Learned estimates of DFT results for known or invented materials.

ML-r2SCAN run on hexagonal Y3Al12Cu4Ni3 (space group P-6m2, hexagonal) finished: bulk resistivity at room temperature = 15 μΩ-cm
ML-r2SCAN run on cubic Zr3TaSb4Ru4 (space group F-43m, cubic) finished: bulk resistivity at room temperature = 111 μΩ-cm
ML-PBEsol run on tetragonal LaPd2PtP (space group P4/nmm, tetragonal) finished: bulk resistivity at room temperature = 39 μΩ-cm
ML-r2SCAN run on La3Zr3P2S3N (space group P4/mmm) finished: bulk resistivity at room temperature = 50 μΩ-cm
ML-r2SCAN run on monoclinic BaAg5 (space group C2, monoclinic) finished: bulk resistivity at room temperature = 24 μΩ-cm
ML-r2SCAN run on orthorhombic Zr2Si3 (space group Pmmn, orthorhombic) finished: bulk resistivity at room temperature = 24 μΩ-cm
ML-PBEsol + SOC run on triclinic Sr2Ti3Co2Au5 (space group P1, triclinic) finished: bulk resistivity at room temperature = 90 μΩ-cm
ML-PBEsol run on Y3Ni2RhSb3 (space group I-4) finished: bulk resistivity at room temperature = 51 μΩ-cm